These calculated values have been blurred a little, so none is exact.

The approximate hybrid DFT (HSE06) pair binding energy (neutral pair from neutral constituents, positive if bound) for F on O's site next to Ga on Sn's site in rutile SnO2 (P42/mnm) is about 3.28 eV.
Turning to the Va_P-Zn_Ga complex in zinc blende gallium phosphide (remark: v_P can rearrange into a lower defect), the approximate hybrid DFT (HSE06) pair binding energy (neutral pair from neutral constituents, positive if bound) amounts to about 2.03 eV.
In the approximate hybrid DFT (HSE06) description of the Cᵢ-N_C complex in carbon (Fd3̄m, No. 227), the pair binding energy (neutral pair from neutral constituents, positive if bound) is 5.74 eV.
In this work, the pair binding energy (neutral pair from neutral constituents, positive if bound) for the Va_Cu-Mg_Cu complex in cuprite cuprous oxide (remark: the host may rearrange around v_Cu(0)) at the approximate hybrid DFT (HSE06) level is 3.77 eV.
For the Sb_Si-As_Si complex in zinc blende Si₀.₅Ge₀.₅ (F4̄3m, No. 216, ordered alloy), the pair binding energy (neutral pair from neutral constituents, positive if bound) at the approximate hybrid DFT (HSE06) level of theory is -0.27 eV.
In the case of the Li_Ga-Fe_Ga complex in wurtzite gallium nitride (P6₃mc, No. 186), the pair binding energy (neutral pair from neutral constituents, positive if bound) from approximate hybrid DFT (HSE06) is 0.34 eV.
Applied to the N_O-In_Hf complex in monoclinic hafnium oxide, approximate hybrid DFT (HSE06) gives the pair binding energy (neutral pair from neutral constituents, positive if bound) as about 1.2 eV.
Next is the Si_C-Si_C complex in cubic diamond (carbon), where approximate hybrid DFT (HSE06) puts the pair binding energy (neutral pair from neutral constituents, positive if bound) at -2.66 eV.
Within approximate hybrid DFT (HSE06), the pair binding energy (neutral pair from neutral constituents, positive if bound) for Ge on Si's site next to Ge on Si's site in diamond cubic Si (Fd-3m) comes to 0.36 eV.
Method: approximate hybrid DFT (HSE06); property: pair binding energy (neutral pair from neutral constituents, positive if bound); structure: the Oᵢ-Al_Si complex in 4H-silicon carbide; value: 1.36 eV.
Using approximate hybrid DFT (HSE06), we find that the pair binding energy (neutral pair from neutral constituents, positive if bound) for a vanadium-for-silicon substitution next to an arsenic-for-silicon substitution in 4H-silicon carbide is 1.34 eV.
The value we adopt for the approximate hybrid DFT (HSE06) pair binding energy (neutral pair from neutral constituents, positive if bound) of the F_N-B_Ga complex in wurtzite gallium nitride is about 0.7 eV.
Estimated pair binding energy (neutral pair from neutral constituents, positive if bound) for the Mo_In-Mg_In complex in c-indium oxide (approximate hybrid DFT (HSE06)): about 2.78 eV.
For reference, the approximate hybrid DFT (HSE06) pair binding energy (neutral pair from neutral constituents, positive if bound) for the Va_O-Va_O complex in cuprite (cuprous oxide) is about 0.1 eV.
